crystal & symmetry & theory & ΔE_f [eV/atom] \\
\hline
Y-Sc-Cu compound Y₂ScCu & Pnma, #62 & ML-PBEsol & -0.10 \\